## Al8Ge21Pd3Rh36 (Immm)
ML-r2SCAN meta-GGA results
Drude plasma energy ħΩ_p: 2.77 eV

## Mo3PdB3 (Cmcm), (130) surface
an ML model of the study of adsorption in HSE06 (starting from r²SCAN's structures) results
S adsorption energy (HSE06): -2.51 eV